A fitted model's guesses (not first-principles results)

ordered Hg0.2Mg0.8Te [R3m, rhombohedral], T/K = 300; ML-r²SCAN+rVV10; median speed (heat carriers): 1.55 km/s
GeP2S6 [R3, rhombohedral], T/K = 300; ML-r²SCAN+rVV10; median speed (heat carriers): 3.12 km/s
Li2CoGeO4 [Pmn21], at 300 K; ML-r²SCAN+U; median speed (heat carriers): 3.16 km/s
ordered Hg0.2Zn0.8Te [R3m, rhombohedral], T/K = 300; ML-r²SCAN+rVV10; median speed (heat carriers): 1.59 km/s